| Compound | Space group | Case | Functional | Remark | Result |
|---|---|---|---|---|---|
| Sr5Ta2O10 | P21 | - | ML-r2SCAN | - | high-frequency relative permittivity 3.6 |
| Au2S2SbTe | Imm2 | (013) face | ML-r2SCAN | - | E_surf 0.2 J/m² |
| Rb4ZrTiPoSe5 | P-1 | - | ML-r²SCAN+rVV10 | without LO-TO splitting | highest-frequency Γ mode without LO–TO splitting 319 cm⁻¹ |
| Nb3O7F | Cmmm | (310) surface | ML-r2SCAN | - | IP 7.4 eV |
| In3MgCo8 | Imm2 | (100) surface | ML-r2SCAN | - | E_surf 1.4 J/m² |
| Fe2CuGe2 on 4H-SiC(000-1) | - | - | ML-r²SCAN with HSE06 band edges | this method failed a lab check | n-type SBH 1.5 eV |
| PdTiZn | Fmm2 | - | ML-r2SCAN | - | ħω_p 2.7 eV |
| CuGaO6Te | P4_2nm | - | ML-r²SCAN+U | - | ΔEf -1.3 eV/atom |
| iron(110)/single-layer tungsten diselenide junction | - | - | ML-r²SCAN+rVV10 | - | energy per unit area to separate the interface into unrelaxed slabs 1.2 J/m² |
| indium monotelluride (111)/silver thiophosphate (110) interface | - | - | ML-r²SCAN+rVV10 with HSE06 band edges | this method failed a lab check | n-type SBH 1.1 eV |
| Al0.875Ga0.125N/In0.0625Al0.375Ga0.5625N on GaN(0001) | - | - | ML-HSE06 + spin-orbit coupling | this method failed a lab check | valence-band edge of Al0.875Ga0.125N above that of In0.0625Al0.375Ga0.5625N -0.3 eV |
| Dy2MoO6 (dysprosium oxymolybdate) | C2/c | - | ML-r2SCAN | - | bulk modulus B0 130 GPa |